Rough figures, taken from calculations and perturbed at random

- Hf0.5Zr0.5O2 in hafnia's polar orthorhombic form, with Hf and Zr in alternate (001) planes, one Ta atom in place of a host Hf atom paired with one Sc atom in place of a host Hf atom at nearest-neighbour distance: approximate HSE06 +1/0 level below the conduction band minimum 4.87 eV
- monoclinic HfO2, Sn_Hf-O_i complex: approximate HSE06 distance of the +2/+1 level below the conduction band 5.01 eV
- 4H-SiC, substitutional magnesium on the silicon sublattice beside substitutional germanium on the silicon sublattice: approximate HSE06 +1/0 level below the conduction band minimum 2.95 eV
- B4 ZnO, Cu_Zn-H_i complex: approximate HSE06 +1/0 transition level relative to the CBM (downward) 0.84 eV
- silicon, vacant Si site beside Se in place of one Si atom: approximate HSE06 (remark: at or just beyond a band edge in HSE06) depth of the +2/+1 level below the CBM 1.09 eV
- crystalline InGaZnO4, with Ga and Zn ordered in rows, 1NN complex of a single In vacancy with Al occupying one Ga site: approximate HSE06 (remark: the host may rearrange around Al_Ga–v_In(0); Al_Ga–v_In(-2) can rearrange into a lower defect; Al_Ga–v_In can rearrange into a lower defect) distance of the 0/-2 level below the conduction band 2 eV
- β-Si3N4, Si_N-V_N pair: approximate HSE06 CBM-referenced depth of ε(+1/0) 3.79 eV
- zinc-blende GaAs, nearest-neighbour configuration of the N-on-As substitution and substitutional N on the As site: approximate HSE06 (remark: at or just beyond a band edge in HSE06) 0/-2 level below the conduction band minimum -0.32 eV
- hexagonal La2O3 in P-3m1, missing O atom beside substitutional Si on the La sublattice: approximate HSE06 +1/-1 transition level relative to the CBM (downward) 0.99 eV
- hexagonal GaN, O_N substitutional defect as a nearest neighbour of O on the N sublattice: approximate HSE06 CBM-referenced depth of ε(+2/0) -0.05 eV
- cubic Y2O3 in Ia-3, Ca on Y's site next to N on O's site: approximate HSE06 (remark: the host may rearrange around Ca_Y–N_O(+5); Ca_Y–N_O(+5) may not be converged) +5/+3 transition level relative to the CBM (downward) 5.11 eV
- orthorhombic Si2N2O, complex of the nitrogen vacancy and a silicon vacancy: approximate HSE06 (remark: v_N–v_Si can rearrange into a lower defect) ε(+2/+1) measured down from the conduction band edge 5.59 eV